Compound & Theory & Remark & Result \\
\hline
Al$_{0.875}$Ga$_{0.125}$As$_{0.8125}$P$_{0.1875}$–In$_{0.0625}$Al$_{0.3125}$Ga$_{0.625}$As heterointerface grown on GaAs(001) & ML-HSE06 + SOC & this method failed a lab check & conduction band offset of In$_{0.0625}$Al$_{0.3125}$Ga$_{0.625}$As with respect to Al$_{0.875}$Ga$_{0.125}$As$_{0.8125}$P$_{0.1875}$ 0.12 eV \\
GaAs–Ga$_{0.1875}$In$_{0.8125}$As heterointerface grown on InP(110) & ML-HSE06 + SOC & this method failed a lab check & conduction band offset of In$_{0.8125}$Ga$_{0.1875}$As with respect to GaAs -0.12 eV \\
InP$_{0.3125}$As$_{0.6875}$–GaP$_{0.1875}$As$_{0.8125}$ heterointerface grown on GaSb(110) & ML-HSE06 + SOC & this method failed a lab check & conduction band offset of GaAs$_{0.8125}$P$_{0.1875}$ with respect to InAs$_{0.6875}$P$_{0.3125}$ -0.10 eV \\
InP$_{0.375}$As$_{0.625}$–In$_{0.5}$Al$_{0.0625}$Ga$_{0.4375}$As heterointerface grown on InP(001) & ML-HSE06 + SOC & this method failed a lab check & conduction band offset of In$_{0.5}$Al$_{0.0625}$Ga$_{0.4375}$As with respect to InAs$_{0.625}$P$_{0.375}$ 0.06 eV \\
In$_{0.3125}$Ga$_{0.6875}$As$_{0.75}$Sb$_{0.25}$–Al$_{0.75}$In$_{0.25}$As heterointerface grown on GaSb(001) & ML-HSE06 + SOC & this method failed a lab check & conduction band offset of In$_{0.25}$Al$_{0.75}$As with respect to In$_{0.3125}$Ga$_{0.6875}$As$_{0.75}$Sb$_{0.25}$ 0.73 eV \\
Al0.5Ga0.5As0.625Sb0.375/InP on Zn0.3125Mg0.6875Se(001) & ML-HSE06 + SOC & this method failed a lab check & conduction band offset of InP with respect to Al$_{0.5}$Ga$_{0.5}$As$_{0.625}$Sb$_{0.375}$ -0.64 eV \\
ZnO/Al0.6875Ga0.3125N on GaN(10−10) & ML-HSE06 + SOC & this method failed a lab check & conduction band offset of Al$_{0.6875}$Ga$_{0.3125}$N with respect to ZnO 1.09 eV \\
Hg$_{0.6875}$Cd$_{0.0625}$Mg$_{0.25}$S$_{0.875}$Se$_{0.125}$–AlAs heterointerface grown on GaAs(110) & ML-HSE06 + SOC & this method failed a lab check & conduction band offset of AlAs with respect to Hg$_{0.6875}$Cd$_{0.0625}$Mg$_{0.25}$S$_{0.875}$Se$_{0.125}$ 1.21 eV \\